Surrogate-model predictions for possibly hypothetical materials

Compound, Functional, Remark, Work of separation [J/m²]
rhombohedral GeTe (11-20)/orthorhombic GeAsSe (001) interface, ML-r2SCAN+rVV10, this method failed a lab check, 0.27